Estimates, from a fitted model

# ML-estimated index of refraction; ML-estimated elastic modulus E [gigapascals]
AsBaLiO4, 1.70 80
As6Ni4O22Se, 1.83 120
CdSi0.5Ge0.5P2, 3.16 100
Al0.6Ga0.4Sb, 3.54 77
GaNbO6Ru, 2.53 220
AgF4Sc, 1.59 68
Br5KPb2, 2.19 21
Al2GeO5, 1.71 240
Rb6Sn6Mo2O15, 2.07 43
RbSmOs2O6, 2.49 170
MgO4SiSr, 1.66 140
Cl4Hg3O2Zn, 1.92 28
TaAg3Se4, 2.41 26
LiFeC0.85H2N0.15O5, 1.79 72
K2ZnF4H4O2, 1.41 41
PbZr0.07Ti0.93O3, 2.50 110